{"formula": "Ba₂PdPtAu₆ intermetallic", "sg": "C2/m", "case": "(010) surface plane", "xc": "ML-r²SCAN", "vacuum work function [eV]": 3.8}